Predictions of a model fitted to DFT for real and hypothetical materials (not simulated directly):

| Compound | Symmetry | Theory | Estimated E_gap [eV] |
|---|---|---|---|
| Bi₂Pb₄Se₇ | C2/m | ML-HSE06 | 0.82 |